Estimates for ideal, clean interfaces

Q: What does ML-r2SCAN+rVV10 give for CdSe(101̄0) (P6₃mc) with a W(110) (Im3̄m) overlayer (remark: this method failed a lab check: work of separation)?
A: The work of interfacial separation is 1.78 J/m^2.

Q: What does ML-r2SCAN+rVV10 give for Li₃P(101̄0) (P6₃/mmc) with an YH₂(111) (Fm3̄m) overlayer (remark: this method failed a lab check: work of separation)?
A: The work of interfacial separation is 0.72 J/m^2.